* manganese cobalt platinum selenide (MnCo<sub>5</sub>Pt<sub>3</sub>Se<sub>14</sub>) (Pmn2<sub>1</sub>), single Co ↔ Mn site swap, charge: 0: ML-r2SCAN+rVV10 energy required to interchange two atoms on nearby lattice sites 0.0 eV